Throughout this document, values are a machine-learned model's estimates of what the named functional would produce, not calculations or measurements. Some random noise has been added.

In this work, the defect binding energy (pair and separate parts all uncharged, positive means bound) for a complex of a single Zn adatom and P substituting for W at nearest-neighbour separation in WS2 monolayer at the estimated HSE06 level is about 3.6 eV.
In this work, the association energy (neutral defects, > 0 is attractive) for a nearest-neighbor Pt(Zn)–Cu(Zn) pair in zincblende zinc monoselenide at the estimated HSE06 level is about 2.11 eV.
Entry for Co on Be's site next to Ni on Be's site in wurtzite BeO (P63mc): estimated HSE06 E_b for neutral defects (positive means attraction) = 2.6 eV.
The value we adopt for the estimated HSE06 E<sub>bind</sub> for neutral defects (energy released on pairing) of the Mg–O complex (Mg<sub>Zn</sub>–O<sub>Te</sub>) in ZnTe is 0.98 eV.
This section concerns Fe on Ce's site next to Se on O's site in fluorite CeO2, whose binding energy for neutral defects (energy cost of separating the pair) in estimated HSE06 is 3.2 eV.
For the $\mathrm{Sb_{Zn}}$–$\mathrm{Bi_{Zn}}$ complex in zinc(II) selenide, the binding energy (positive if they attract) (between neutral defects) at the estimated HSE06 level of theory is 1.5 eV.
The short answer is that the estimated HSE06 binding energy of the complex for neutral pair from neutral constituents (> 0 is attractive) for the La-F pair (La_{C}–F_{i}) in C (Fd-3m) is 2.5 eV.
Method: estimated HSE06; property: association energy (neutral pair from neutral constituents, positive = bound); structure: the H–Sb complex (H_S–Sb_S) in molybdenite (MoS₂) (P6₃/mmc); value: 0.7 eV.
This section concerns a defect pair of the Sc interstitial and a Sb dopant on a Ga site in GaP, whose complex binding energy for neutral pair from neutral constituents (energy cost of separating the pair) in estimated HSE06 is 0.7 eV.
Density functional theory with estimated HSE06 puts the binding energy for neutral pair from neutral constituents (energy released on pairing) for the Nb-Te pair (Nb_i–Te_O) in tetragonal tin(II) oxide at -0.64 eV.
Density functional theory with estimated HSE06 puts the E_bind for neutral defects (> 0 is attractive) for the Br_O–Va_O center in A-lanthanum oxide at 0.6 eV.
The short answer is that the estimated HSE06 binding energy (positive if they attract) (between neutral defects) for the V_Sb–Ni_Ga complex in gallium(III) antimonide-I is 0.5 eV.
The short answer is that the estimated HSE06 binding energy (positive if they attract) (between neutral defects) for interstitial Au neighboring As-site Te in CuAu-type In0.5Ga0.5As (an ordered alloy) is about 0.5 eV.
